Throughout this document, values are a machine-learned model's estimates of what the named functional would produce, not calculations or measurements. Some random noise has been added.

System: monolayer WS2 containing one Cr atom adsorbed on the sheet and one Nb atom adsorbed on the sheet as nearest neighbours; functional: ML-predicted HSE06; neutral-pair binding energy (positive when the pair is more stable than its separate neutral parts): 3.6 eV.
Q: What is the ML-predicted r2SCAN interface segregation energy for one vanadium atom in an interstitial position in the interfacial region of WGe2/Si(001) (remark: an idealized interface)? A: -1.4 eV.
For a system consisting of Nb(110) on rock salt-type HfN(110) with an amount of Cl equivalent to 0.18 ML between them (remark: not checked against measurements), the ML-predicted r2SCAN separation energy per unit area (after relaxation, impurity kept on the side that minimizes the energy) is 1.7 J/m².
For reference, the ML-predicted r2SCAN interfacial segregation energy (energy at the preferred interface site, taking the semiconductor interior as zero) for the Pd_i defect at the Si(111) face beneath a layer of Y3Ge5 (AlB2 type with ordered vacancies) (remark: an idealized interface) is about -0.9 eV.
For a system consisting of Ag(111) deposited over an amount of H equivalent to 3/4 ML on TaN-ended ε-Fe2N-type Ta2N(-12-11) (remark: this method has passed no lab check, and failed one on pairs that react), the ML-predicted r2SCAN+rVV10 separation energy per unit area (after relaxation, impurity kept on the side that minimizes the energy) is 1.3 J/m2.
Result for a single Cr interstitial as a nearest neighbour of a single vanadium interstitial in α-Al2O3, ML-predicted HSE06 level, pair dissociation energy (energy needed to split the neutral pair into isolated neutral defects): 0.5 eV.
The ML-predicted r2SCAN prediction for the interfacial dopant segregation energy of a single Cu interstitial where ScSi meets Si(111) (remark: an idealized interface) is -1.3 eV.
ML-predicted r2SCAN predicts the work of adhesion (energy per area to part the interface into relaxed surfaces, leaving the impurity where the energy is lower) for In(101) deposited over S at 8.7 atoms per nm² on ZrO2(001) (tetragonal zirconia structure) (remark: not checked against measurements) to be 0.57 J/m2.
